| Formula | Theory | Remark | n-type barrier height [eV] |
|---|---|---|---|
| Mo3Si/SiGe(100) interface | ML-r2SCAN with HSE06 band edges | this method failed a lab check | 0.67 |